Estimates from a network trained on simulations (not calculations):

Calculations on tetragonal CuAlSe₂(110) with a tetragonal Zr₃GeO₈(101) overlayer with ML-r²SCAN+rVV10 with HSE06 band edges yield a valence band discontinuity ΔEv (positive if higher in the film) of -3.14 eV.

Calculations on perovskite LaRhO₃(001) with a rhombohedral SrCN₂(011̄2) overlayer with ML-r²SCAN+rVV10 with HSE06 band edges yield a valence band discontinuity ΔEv (positive if higher in the film) of -0.70 eV.

With ML-r²SCAN+rVV10 with HSE06 band edges, we obtain for tetragonal CuGaSe₂(101) with a rhombohedral BiI₃(011̄2) overlayer a valence band discontinuity ΔEv (positive if higher in the film) of -1.20 eV.

Calculations on orthorhombic SrGd₂O₄(100) with a hexagonal ZnO(101̄0) overlayer with ML-r²SCAN+rVV10 with HSE06 band edges (remark: 4f levels left out) yield a valence band discontinuity ΔEv (positive if higher in the film) of -0.27 eV.

Calculations on rock-salt KF(100) with a loellingite FeAs₂(101) overlayer with ML-r²SCAN+rVV10 with HSE06 band edges yield a valence band discontinuity ΔEv (positive if higher in the film) of 3.72 eV.

Calculations on cubic Ge(100) with a tetragonal AlGaAs₂(001) [zincblende (100)] overlayer with ML-r²SCAN+rVV10 with HSE06 band edges yield a valence band discontinuity ΔEv (positive if higher in the film) of -0.89 eV.

Calculations on Fm-3m SnTe(110) on P63/m PrBr3(10-10) with ML-r²SCAN+rVV10 with HSE06 band edges (remark: 4f levels left out) yield a valence band discontinuity ΔEv (positive if higher in the film) of 3.42 eV.

With ML-r²SCAN+rVV10 with HSE06 band edges, we obtain for monoclinic V₂O₅(001) with a rock-salt NaH(100) overlayer a valence band discontinuity ΔEv (positive if higher in the film) of 1.91 eV.

Calculations on Pa-3 PtAs2(110) on Cmcm La3TaO7(110) with ML-r²SCAN+rVV10 with HSE06 band edges yield a valence band discontinuity ΔEv (positive if higher in the film) of 1.91 eV.

Calculations on P-1 HfZrO4(001) [baddeleyite (001)] on P21 HfZrO4(001) [ferroelectric hafnia (100)] with ML-r²SCAN+rVV10 with HSE06 band edges yield a valence band discontinuity ΔEv (positive if higher in the film) of 0.12 eV.

With ML-r²SCAN+rVV10 with HSE06 band edges, we obtain for orthorhombic BaTiO₃(010) with an orthorhombic Sr₂Si(001) overlayer a valence band discontinuity ΔEv (positive if higher in the film) of 3.22 eV.

Calculations on F-43m AlSb(110) on Ia-3 Y2O3(110) with ML-r²SCAN+rVV10 with HSE06 band edges yield a valence band discontinuity ΔEv (positive if higher in the film) of 3.14 eV.

With ML-r²SCAN+rVV10 with HSE06 band edges, we obtain for P21/c La2Si2O7(011) on Fm-3m Rb2PbCl6(100) a valence band discontinuity ΔEv (positive if higher in the film) of 0.74 eV.

With ML-r²SCAN+rVV10 with HSE06 band edges, we obtain for R-3m LaCuO2(01-12) on P42/mnm MgF2(101) a valence band discontinuity ΔEv (positive if higher in the film) of 4.39 eV.

With ML-r²SCAN+rVV10 with HSE06 band edges, we obtain for trigonal SrMg₂Sb₂(101̄1) with a cubic CoAl₂O₄(100) overlayer a valence band discontinuity ΔEv (positive if higher in the film) of -2.69 eV.

Calculations on orthorhombic antiperovskite Ba₃GeO(010) with a cubic NaBr(100) overlayer with ML-r²SCAN+rVV10 with HSE06 band edges yield a valence band discontinuity ΔEv (positive if higher in the film) of -4.62 eV.